Estimated by a model fitted to DFT

Q: What does estimated HSE06 give for a nearest-neighbor pair of a Mo atom occupying a Hf site and La at a Hf site in monoclinic HfO2?
A: The fixed-charge binding energy (q = 0) is 0.4 eV.

Task: estimate the estimated HSE06 result for a nearest-neighbor pair of a W atom occupying a Ga site and a Sc_Ga substitution in wurtzite GaN [P63mc].
Answer: binding energy with the Fermi level at the valence band's top 0.08 eV